Sc2Si2O7 (Fd-3m), Ti-for-Si substitution / ML-r2SCAN with HSE06 band edges (remark: further charges may be stable) / (0/1-) thermodynamic transition level above the valence band edge: 4.62 eV
InGaO3 (indium gallium oxide) (P63/mmc), Sn-for-In substitution / ML-HSE06 hybrid DFT (remark: further charges may be stable) / (0/1-) thermodynamic transition level above the valence band edge: 3.64 eV
CuAlN2 (I-42d), Cu on Al's site / ML-DD-RSH-CAM (remark: further charges may be stable) / (0/1-) thermodynamic transition level above the valence band edge: 0.89 eV
Ga2ZnIn2O7 (C2/c), Sn on In's site / ML-HSE06 hybrid DFT (remark: further charges may be stable) / (0/1-) thermodynamic transition level above the valence band edge: 3.35 eV
CuSiO3 (R-3), C-for-O substitution / ML-r2SCAN+rVV10 with HSE06 band edges (remark: further charges may be stable) / (0/1-) thermodynamic transition level above the valence band edge: 2.99 eV
Tb3CuSnS7 (P63), V on Tb's site / ML-r2SCAN with HSE06 band edges (remark: further charges may be stable; 4f levels left out) / (0/1-) thermodynamic transition level above the valence band edge: 1.53 eV
Ge18Si5 (I-43m), Ge-site vacancy / ML-DD-RSH-CAM (remark: further charges may be stable) / (0/1-) thermodynamic transition level above the valence band edge: 0.38 eV
ScIn9W3N16 (scandium indium tungsten nitride) (P63/m), In antisite on the N site / ML-HSE06 hybrid DFT (remark: further charges may be stable) / (0/1-) thermodynamic transition level above the valence band edge: 2.12 eV
BaCaTaN3 (barium calcium tantalum nitride) (Cmcm), Ir-for-Ca substitution / ML-HSE06 hybrid DFT (remark: further charges may be stable) / (0/1-) thermodynamic transition level above the valence band edge: 1.83 eV
Sr2TaN3 (strontium tantalum nitride) (C2/c), C-for-N substitution / ML-HSE06 hybrid DFT (remark: further charges may be stable) / (0/1-) thermodynamic transition level above the valence band edge: 1.23 eV
InSiTe3 (C2/m), Sb-for-Te substitution / ML-r2SCAN+rVV10 with HSE06 band edges (remark: further charges may be stable) / (0/1-) thermodynamic transition level above the valence band edge: 0.43 eV
CuGaTeS (Cc), Sb-for-Te substitution / ML-HSE06 hybrid DFT (remark: further charges may be stable) / (0/1-) thermodynamic transition level above the valence band edge: 0.31 eV
Bi12SiO20 (I23), Eu-for-Bi substitution / ML-r2SCAN with HSE06 band edges (remark: further charges may be stable) / (0/1-) thermodynamic transition level above the valence band edge: 2.45 eV
NbS3 (niobium sulfide) (P-1), P-for-S substitution / ML-HSE06 hybrid DFT (remark: further charges may be stable) / (0/1-) thermodynamic transition level above the valence band edge: 0.93 eV
Ba2TiO4 (barium titanium oxide) (P21/c), Ta-for-Ti substitution / ML-HSE06 hybrid DFT (remark: further charges may be stable) / (0/1-) thermodynamic transition level above the valence band edge: 5.04 eV
AgNiSbS3 (P212121), Ir-for-S substitution / ML-r2SCAN with HSE06 band edges (remark: further charges may be stable) / (0/1-) thermodynamic transition level above the valence band edge: 0.81 eV
BiSb3O9 (P21/m), Ge-for-Sb substitution / ML-r2SCAN with HSE06 band edges (remark: further charges may be stable) / (0/1-) thermodynamic transition level above the valence band edge: 0.96 eV
RbGe3As3 (Pnma), C on As's site / ML-HSE06 hybrid DFT (remark: further charges may be stable) / (0/1-) thermodynamic transition level above the valence band edge: 0.13 eV
Mg6SiO8 (Fm-3m), Li-for-Mg substitution / ML-r2SCAN with HSE06 band edges (remark: further charges may be stable) / (0/1-) thermodynamic transition level above the valence band edge: 1.64 eV
ZnNbF6 (C2/m), interstitial F / ML-DD-RSH-CAM (remark: further charges may be stable) / (0/1-) thermodynamic transition level above the valence band edge: 2.82 eV
K2UO4 (I4/mmm), Ru on U's site / ML-DD-RSH-CAM (remark: further charges may be stable) / (0/1-) thermodynamic transition level above the valence band edge: 3.07 eV
AcCl3 (actinium chloride) (P63/m), Dy-for-Ac substitution / ML-HSE06 hybrid DFT (remark: further charges may be stable; 4f levels left out) / (0/1-) thermodynamic transition level above the valence band edge: 6.32 eV
Mg2GeSe4 (Pnma), Sn-for-Ge substitution / ML-r2SCAN with HSE06 band edges (remark: further charges may be stable) / (0/1-) thermodynamic transition level above the valence band edge: 2.40 eV
Be2Sn2As3P (C2), Sc-for-Sn substitution / ML-HSE06 hybrid DFT (remark: further charges may be stable) / (0/1-) thermodynamic transition level above the valence band edge: 0.02 eV